Estimates, from a fitted model

For each compound: ML-estimated band gap [eV]; ML-estimated volume per atom [Å³]
N1.4O0.6: 4.71, 14.84
Rh0.06C0.94: 2.53, 9.23
Te0.24Se0.76: 1.39, 27.8
ZnNi2O3: 3.47, 9.46
NdBiW2O9: 3.30, 14.13
Sm2Se2.8Te1.2O11: 4.00, 15.07
TlIn3Se5: 1.74, 28.4
Sb2Se5: 1.29, 27.6
H5RuO6: 2.00, 10.37
K2Fe2C3O9: 3.45, 12.49
B13C1.6Se0.4: 2.30, 7.99
Sn0.85Ge0.15O2: 3.83, 11.44
Mo0.96La0.04S2: 1.76, 18.01
Bi2O2.82S0.18: 2.72, 17.03
InSiAgS3.97O0.03 (space group No. 82): 2.87, 22.9
Ag2CdO4Sn: 2.00, 14.88
IrLa3O7: 0.59, 14.29
Mg0.9312Co0.0388Ga1.98O4: 4.67, 10.19
In0.1Sc0.9CuCa0.01O2: 3.70, 12.88
CsPGe2O8: 5.48, 15.33
HInBr2: 3.28, 26.1
LiRb2RhF6: 3.44, 14.30
MgSe0.9S0.1: 4.32, 20.3
BaPr6Pd7O24: 1.27, 12.92